## film of ScIn3 on Si(110), with Mo segregation
ML-r2SCAN with HSE06 band edges results
remark: this method failed a lab check
p-type Schottky barrier height: 0.7 eV

## film of IrSn on β-Ga2O3(100)
ML-r2SCAN with HSE06 band edges results
remark: this method failed a lab check
p-type Schottky barrier height: 3.6 eV